Machine-learning estimates for possibly hypothetical materials (not simulated directly):

ML-r2SCAN predicts that the (110) face of Zn3InN3 (Pmn21) has a WF of 4.7 eV.
ML-r2SCAN+rVV10 gives glassy Si–Al–Ti–O (20.3 at.% Si, 13.5 at.% Al, 1.8 at.% Ti and 64.4 at.% O) (remark: a learned potential made the glass) a modulus of elasticity in tension of 83 GPa.
ML-HSE06 predicts that KLiZnH4 (P4/mmm) has a predicted bandgap energy of 4.3 eV.
ML-r2SCAN predicts that SrMnPd (P-62m) has an intraband plasma frequency of 2.5 eV.
ML-r2SCAN with HSE06 band edges predicts that the Co–4H-SiC (0001) interface (remark: this method failed a lab check) has a barrier height ΦBn of 1.6 eV.
ML-r2SCAN+U gives NiCoAs2O7 (P21/c) an enthalpy of formation of -1.4 eV atom⁻¹.
ML-r2SCAN predicts that TiSnGeO6 (P-31c) (at 300 K) has a lattice thermal conductivity without isotope scattering of 13 W/m·K.
ML-r2SCAN gives the (012) face of Ni3Pt2 (P21/m) a specific surface energy of 1.8 J/m².